Machine-learning estimates for materials that may not exist.

amorphous Zr38Al24Ti20P18 oxide / ML-r²SCAN with HSE06's shift (remark: a learned potential made the glass; this method failed a lab check) / predicted Tauc gap 4.46 eV
amorphous Ga37B35Si28 oxynitride with 31% N / ML-r²SCAN with HSE06's shift (remark: a learned potential made the glass; this method failed a lab check) / predicted Tauc gap 4.45 eV
amorphous Sc41Si36Ca23 oxynitride with 53% N / ML-r²SCAN with HSE06's shift (remark: a learned potential made the glass; this method failed a lab check) / predicted Tauc gap 3.90 eV
non-crystalline Te74S22Sn4 / ML-r²SCAN with HSE06's shift (remark: a learned potential made the glass; this method failed a lab check) / predicted Tauc gap 0.50 eV
non-crystalline Te40Se31Ga29 / ML-r²SCAN with HSE06's shift (remark: a learned potential made the glass; this method failed a lab check) / predicted Tauc gap 0.90 eV
non-crystalline SiO2-HfO2-La2O3 (molar ratio 56.2:31.5:12.4) / ML-r²SCAN with HSE06's shift (remark: a learned potential made the glass; this method failed a lab check) / predicted Tauc gap 6.18 eV
non-crystalline Si0.73Zr0.2Nb0.07O0.63N0.94 / ML-r²SCAN with HSE06's shift (remark: a learned potential made the glass; this method failed a lab check) / predicted Tauc gap 3.44 eV
non-crystalline Te59Ge41 / ML-r²SCAN with HSE06's shift (remark: a learned potential made the glass; this method failed a lab check) / predicted Tauc gap 0.37 eV